Output of a DFT surrogate (not first-principles results):

1. KTlTe₂Pb₅Br₈ [#2]: ML-r²SCAN+rVV10 estimated bandgap 1.84 eV
2. ThAgSn₂ [#123]: ML-DFT-r2SCAN estimated bandgap 0.00 eV